Machine-learning estimates, not calculations

formula & functional & work of separation [J/m²] \\
\hline
Fm-3m Tl2PtCl6(110) on Amm2 BaTiO3(010) & ML-predicted r2SCAN+rVV10 & 0.4 \\
TmAu(110) [Pm-3m] on a Bi(01-12) [R-3m] substrate & ML-predicted r2SCAN+rVV10 & 1.6 \\